# Estimates from a network trained on simulations (not first-principles results)

[ML-HSE06 + SOC] InAs/GaAs heterojunction on GaAs(001) (remark: this method failed a lab check): valence band offset of the first layer with respect to the second layer = 0.36 eV
[ML-HSE06] cubic Ba₃Ga₁₀Be₄Se₁₂ (space group P4̄3n, #218): predicted band-gap energy = 1.63 eV
[ML-HSE06] monoclinic MgIn₂Ge₃Te₂Mo₂S₄ (space group C2, #5): predicted band-gap energy = 1.05 eV
[ML-r²SCAN+rVV10] monoclinic KGdH₂BrF₂ (space group Cc, #9): effective mass of holes = 11.0 m_e
[ML-r²SCAN+rVV10 with HSE06 band edges] tetragonal zinc tin antimonide (ZnSnSb₂) (space group I4̄2d, #122), substitutional W impurity at the Sb site, in the growth that favours it most (remark: further charges may be stable): defect formation enthalpy with the Fermi energy at midgap = 3.41 eV
[ML-r²SCAN] tetragonal NdFe₂Ga₂(101) (space group I4/mmm, #139): surface energy per unit area = 1.53 J m-2
[ML-r²SCAN] rhombohedral Sc₁₈Co₈Si₃Ni₇ (space group R3̄m, #166): G = 56 GPa
[ML-r²SCAN+rVV10] single-layer phosphorene/Pt(110): work of adhesion W_adh for rigid separation = 3.75 J m-2
[ML-HSE06] orthorhombic lanthanum lutetium oxide, substitutional Cu impurity at the Lu site (remark: further charges may be stable): trap level Et − Ev (0/-1) = 1.44 eV
[ML-r²SCAN] NaBa3Ni2N3 (space group Cccm): formation energy from the elements = -0.50 eV/atom
[ML-r²SCAN] orthorhombic Ti₂BAs(101) (space group Cmcm, #63): WF = 4.25 eV
[ML-r²SCAN and r²SCAN+rVV10] tetragonal Ag₂MgSiTe₄ (space group I4̄2m, #121): ε_inf = 8.1
[ML-r²SCAN] Ti5S4 (space group I4/m) (remark: without LO-TO splitting): highest-frequency Γ mode without LO–TO splitting = 384 cm-1
[ML-HSE06] orthorhombic Er(OH)Se (space group Pnma, #62) (remark: without LO-TO splitting): highest-frequency Γ mode without LO–TO splitting = 3328 cm-1
[ML-r²SCAN] orthorhombic LaPd₅Si₃ (space group Cmcm, #63): plasma energy = 3.03 eV
[ML-r²SCAN+rVV10] Rh(001) on Na₂O(110) (remark: this method failed a lab check): W_sep = 1.51 J m-2
[ML-r²SCAN with HSE06 band edges] monoclinic indium monoselenide (InSe) (space group C2/m, #12), In monovacancy (remark: further charges may be stable): trap level Et − Ev (0/-1) = 0.26 eV
[ML-HSE06 + SOC] MgSe₀.₁₂₅S₀.₈₇₅/Zn₀.₄₃₇₅Cd₀.₁₈₇₅Mg₀.₃₇₅S heterojunction on Ge(001) (remark: this method failed a lab check): valence band offset of the first layer with respect to the second layer = -0.48 eV
[ML-r²SCAN] monoclinic Ba₂Ag₂InV₃O₁₂(010) (space group Cc, #9): valence band maximum below the vacuum level = 5.96 eV
[ML-r²SCAN+rVV10 with HSE06 band edges] rhombohedral P₂TeO₆ (space group R3, #146), substitutional F impurity at the O site, in the growth that favours it most (remark: further charges may be stable): defect formation enthalpy with the Fermi energy at midgap = 1.07 eV
[ML-RPBE] Na2Cu2MgZnTe4 (space group P21/m), (021) surface: H adsorption energy (RPBE) = 0.81 eV
[ML-r²SCAN] rhombohedral ZnAl₄ (space group R3̄m, #166): G = 37.8 GPa
[ML-HSE06 + SOC] Mg₀.₁₂₅Cd₀.₂₅Zn₀.₆₂₅O/Mg₀.₂₅Cd₀.₁₂₅Zn₀.₆₂₅O heterojunction on GaN(101̄0) (remark: this method failed a lab check): conduction band offset of the second layer with respect to the first layer = 0.37 eV
[ML-r²SCAN] triclinic Hf₇C₈(111̄) (space group P1̄, #2): surface energy per unit area = 1.83 J m-2
[ML-r²SCAN] amorphous Ge18S50Se32 (remark: a learned potential made the glass): εs = 6.01
[ML-r²SCAN] trigonal Sm₂Y₃Hf₆Mg₉Fe₁₂ (space group P3m1, #156): plasma energy = 1.76 eV
[ML-r²SCAN] 6H-SiC(0001̄) covered by ScRh₃: energy per unit interface area = 0.51 J m-2
[ML-r²SCAN] Bi12PtO20 (space group I-4), (001) surface: surface energy per unit area = 0.43 J m-2
[ML-r²SCAN] Y6SnS4 (space group Cmcm): formation energy from the elements = -1.85 eV/atom
[ML-r²SCAN+rVV10] orthorhombic bismuth sulfide (Bi₂S₃) (space group Pnma, #62), (100) surface, from the bulk band edges: valence band maximum below the vacuum level = 5.83 eV
[ML-r²SCAN+rVV10] cubic BaInBi₄ (space group F4̄3m, #216): predicted band-gap energy = 0.00 eV
[ML-r²SCAN with HSE06 band edges] diamond(001) covered by LaC₂ (remark: this method failed a lab check): Ec − EF at the interface = 4.30 eV